Calculated results with some random noise added

formula & system & theory & remark & +5/+4 thermodynamic level below the CBM [eV] \\
\hline
monoclinic HfO2 & complex of a La atom occupying a Hf site and a N_O substitution & approximate HSE06 & La_Hf–N_O(+5) may not be converged; La_Hf–N_O(+4) may not be converged; the host may rearrange around La_Hf–N_O(+4) & 5.44 \\